Surrogate-model predictions

* monoclinic ZrO2, P_O-Cu_i complex: ML-estimated HSE06 binding energy when E_F lies at the conduction band's bottom 0.64 eV
* theta-Al2O3, Sr substituting for Al beside a Ga_Al substitution: surrogate HSE06 (remark: shallow levels aren't counted) transition level above valence band (+2/+1) 0.11 eV